Estimated by a model fitted to DFT

| crystal | symmetry | system | theory | remark | (0/−2) charge transition level below the CBM [eV] |
|---|---|---|---|---|---|
| HfO2 | Pca21 | Si on O's site next to interstitial O | ML-DFT-HSE06 | shallow levels aren't counted | 2.43 |